Machine-learning estimates, not calculations

Compound, Case, Theory, Result
m-hafnium oxide, Br-Li pair (Br_O–Li_i), ML-predicted DFT-HSE06, binding energy (positive if they attract) (Fermi level at mid-gap) -0.03 eV
4H-silicon carbide, Sn-Ti pair (Sn_C–Ti_C), surrogate DFT-HSE06, binding energy (positive if they attract) (Sn_C(+1) + Ti_C(+2) → Sn_C–Ti_C(+3)) 0.47 eV